Surrogate-model predictions

compound	method	remark	work of separation [J m-2]
film of cubic HoRh(111) on trigonal PtTe2(0001)	ML-r2SCAN+rVV10	-	2.03
Sr(111) on Mo2C(110) (ζ-Fe2N structure)	ML-r2SCAN+rVV10	this method has passed no lab check, and failed one on pairs that react	2.26
film of hexagonal Cr2AlC(0001) on cubic CdS(110)	ML-r2SCAN+rVV10	this method failed a lab check: work of separation	2.44
film of cubic HoRh(110) on hexagonal NdGa2(10-11)	ML-r2SCAN+rVV10	-	2.45